Output of a DFT surrogate for possibly hypothetical materials (not simulated directly):

ZnS0.3125Te0.6875/Al0.9375Ga0.0625As on GaP(001) by ML-HSE06 with spin–orbit coupling (remark: this method failed a lab check) → VBO (first layer relative to the second layer) 0.5 eV
GaAs/Al0.5625Ga0.4375As0.375Sb0.625, (110) orientation, at the in-plane lattice constant of GaP by ML-HSE06 with spin–orbit coupling (remark: this method failed a lab check) → VBO (first layer relative to the second layer) -0.6 eV
Si1−xGex (x = 0.375)/Si1−xGex (x = 0.5), (001) orientation, at the in-plane lattice constant of Si0.625Ge0.375 by ML-HSE06 with spin–orbit coupling (remark: this method failed a lab check) → VBO (first layer relative to the second layer) -0.1 eV
CdxMg1−xSe (x = 0.6875)/InxGa1−xSb (x = 0.0625), (001) orientation, at the in-plane lattice constant of GaSb by ML-HSE06 with spin–orbit coupling (remark: this method failed a lab check) → VBO (first layer relative to the second layer) -1.7 eV
Al0.75Ga0.25N/In0.0625Al0.3125Ga0.625N on GaN(0001) by ML-HSE06 with spin–orbit coupling (remark: this method failed a lab check) → VBO (first layer relative to the second layer) -0.3 eV
In0.5Ga0.5P/In0.1875Al0.8125As0.75Sb0.25 on GaAs(110) by ML-HSE06 with spin–orbit coupling (remark: this method failed a lab check) → VBO (first layer relative to the second layer) -0.6 eV
GaSb/AlAs1−xSbx (x = 0.4375), (001) orientation, at the in-plane lattice constant of InP by ML-HSE06 with spin–orbit coupling (remark: this method failed a lab check) → VBO (first layer relative to the second layer) 1.0 eV
ZnxCd1−xSe (x = 0.4375)/In0.125Ga0.875As0.6875Sb0.3125, (001) orientation, at the in-plane lattice constant of GaAs by ML-HSE06 with spin–orbit coupling (remark: this method failed a lab check) → VBO (first layer relative to the second layer) -1.2 eV
InAs/GaAs, (001) orientation, at the in-plane lattice constant of In0.5625Ga0.4375P by ML-HSE06 with spin–orbit coupling (remark: this method failed a lab check) → VBO (first layer relative to the second layer) 0.3 eV
ZnxCd1−xSe (x = 0.5)/InP, (001) orientation, at the in-plane lattice constant of InP by ML-HSE06 with spin–orbit coupling (remark: this method failed a lab check) → VBO (first layer relative to the second layer) -0.4 eV
InP/AlAs1−xSbx (x = 0.75), (001) orientation, at the in-plane lattice constant of In0.625Al0.375As by ML-HSE06 with spin–orbit coupling (remark: this method failed a lab check) → VBO (first layer relative to the second layer) -0.6 eV
In0.1875Al0.6875Ga0.125As0.75Sb0.25/In0.625Al0.125Ga0.25As0.0625P0.9375, (110) orientation, at the in-plane lattice constant of InP by ML-HSE06 with spin–orbit coupling (remark: this method failed a lab check) → VBO (first layer relative to the second layer) 0.3 eV
GaAs0.8125P0.1875/InP0.8125Sb0.1875 on GaAs0.4375Sb0.5625(110) by ML-HSE06 with spin–orbit coupling (remark: this method failed a lab check) → VBO (first layer relative to the second layer) 0.1 eV
AlAs1−xPx (x = 0.125)/In0.25Al0.625Ga0.125As0.1875P0.8125, (001) orientation, at the in-plane lattice constant of InP by ML-HSE06 with spin–orbit coupling (remark: this method failed a lab check) → VBO (first layer relative to the second layer) 0.0 eV
In0.125Al0.0625Ga0.8125As/InxGa1−xAs (x = 0.3125), (110) orientation, at the in-plane lattice constant of GaAs0.4375Sb0.5625 by ML-HSE06 with spin–orbit coupling (remark: this method failed a lab check) → VBO (first layer relative to the second layer) 0.0 eV
GaAs1−xPx (x = 0.375)/Al0.4375Ga0.5625As0.5625Sb0.4375, (001) orientation, at the in-plane lattice constant of AlP by ML-HSE06 with spin–orbit coupling (remark: this method failed a lab check) → VBO (first layer relative to the second layer) -0.7 eV